Surrogate-model predictions

At the surrogate r2SCAN+rVV10 level, ZrTe5 (010) on Be (0001) shows an interface separation energy of 0.31 J/m^2.
At the surrogate r2SCAN+rVV10 level, Bi2O2Se (103) on KrF2 (112) shows an interface separation energy of 1.36 J/m^2.
At the surrogate r2SCAN+rVV10 level, ZnSb2O6 (100) on IrF3 (10-11) shows an interface separation energy of 1.19 J/m^2.
At the surrogate r2SCAN+rVV10 level, β-Co (100) on InSiTe3 (0001) (remark: this method failed a lab check: work of separation) shows an interface separation energy of 1.43 J/m^2.
According to surrogate r2SCAN+rVV10, NiTe2 (0001) on WB2 (0001) has an interface separation energy of 2.58 J/m^2.
At the surrogate r2SCAN+rVV10 level, PaAs2 (001) on hexagonal CdS (10-10) (remark: this method failed a lab check: work of separation) shows an interface separation energy of 0.86 J/m^2.
According to surrogate r2SCAN+rVV10, Pm-3m Pd3Sn(110) on Fdd2 Sr3As4(110) (remark: this method failed a lab check: work of separation) has an interface separation energy of 1.89 J/m^2.
According to surrogate r2SCAN+rVV10, ScPt (111) on MgRh2O4 (111) (remark: this method failed a lab check: work of separation) has an interface separation energy of 4.16 J/m^2.